Machine-learning estimates, not calculations

Tl2PtCl6(111) covered by CuInO2(01-12) by ML-r2SCAN+rVV10 → work of separation (WoS) 0.72 J m⁻²
ScSi(111) covered by α-W(110) by ML-r2SCAN+rVV10 → work of separation (WoS) 4.36 J m⁻²
Fm-3m Ac(111) on C2/m Al2O3(100) by ML-r2SCAN+rVV10 (remark: this method failed a lab check: work of separation) → work of separation (WoS) 0.63 J m⁻²
SrPd5(10-10) covered by Ca(111) by ML-r2SCAN+rVV10 → work of separation (WoS) 3.59 J m⁻²
CaWO4(001) covered by MgB2(0001) by ML-r2SCAN+rVV10 (remark: this method failed a lab check: work of separation) → work of separation (WoS) 0.69 J m⁻²
CoSi2(111) covered by VRh3(100) by ML-r2SCAN+rVV10 → work of separation (WoS) 4.43 J m⁻²
Al3Sc(111) on an Al2O3(11−20) (corundum type) substrate by ML-r2SCAN+rVV10 (remark: this method failed a lab check: a work of adhesion's change between two substrates) → interfacial cleavage energy 1.26 J m⁻²
Fm-3m Mg2Ge(110) on I-42d CuInS2(110) by ML-r2SCAN+rVV10 → work of separation (WoS) 1.08 J m⁻²